Estimates, from a fitted model

"ErSiPd<sub>4</sub>","ML-estimated workfunction","4.3 eV"